Ir₃Ru/Al₂O₃ gate stack by ML-r²SCAN (remark: a learned potential made the glass) → unrelaxed W_sep 1.53 J/m^2
Pd8Bi2Se in C2/m, Se migration by the interstitial mechanism, path: the easiest by ML-r²SCAN on a learned potential's paths → migration energy 0.76 eV
YCo2Ag9 in P6/mmm by ML-r²SCAN → plasma frequency 3.75 eV
3C-SiC(100) with a ScIr overlayer by ML-r²SCAN with HSE06 band edges (remark: this method failed a lab check) → electron Schottky barrier 0.39 eV
amorphous Si38Y32B30 oxide by ML-r²SCAN with HSE06's shift (remark: a learned potential made the glass; this method failed a lab check) → predicted E_Tauc 6.57 eV
monoclinic ScSrF₅ in C2/c, monoclinic, magnesium at the scandium position (MgSc) by ML-HSE (remark: further charges may be stable) → acceptor ionization energy (0/−1) 1.62 eV
Cu2Sb on Ge(111) by ML-r²SCAN with HSE06 band edges (remark: this method failed a lab check) → electron Schottky barrier 0.58 eV
orthorhombic BaIBr in Pnma, orthorhombic, (011) facet by ML-r²SCAN+rVV10 → ionization energy 6.61 eV
Ag(001) coating on B₂O₃(011̄1) by ML-r²SCAN+rVV10 with HSE06 band edges → electron Schottky barrier 2.72 eV
TbTe(100)/Bi₂O₂Se(101) contact by ML-r²SCAN+rVV10 with HSE06 band edges (remark: this method failed a lab check; 4f levels left out) → electron Schottky barrier -0.80 eV
amorphous Hf52B24Nb16Zr8 oxide by ML-r²SCAN+rVV10 (remark: a learned potential made the glass) → volumetric mass density 6.78 g/cm3
trigonal Rh₆Mo₃V₁₂Mn₁₇Ca₄ in P3, trigonal by ML-r²SCAN → G 55 GPa
melt-quenched amorphous indium-germanium-selenium (35 at.% In, 27 at.% Ge and 38 at.% Se) by ML-r²SCAN (remark: a learned potential made the glass) → zero-frequency dielectric constant 26.2
Ti3NbAl2Rh6 in P6422 by ML-r²SCAN → E_form -0.85 eV/atom
Ho5In3 in I4/mcm, neutral In vacancy, In-rich by ML-r²SCAN → formation enthalpy 2.35 eV
rhombohedral InAgSrTe₂ in R3m, rhombohedral by ML-r²SCAN → G 13.2 GPa